Surrogate-model predictions

{"formula": "HfO2", "sg": "Pca21", "case": "Ta on Hf's site next to W on Hf's site", "xc": "ML-HSE06", "remark": "shallow levels aren't counted", "transition level above valence band (+1/0) [eV]": 4.59}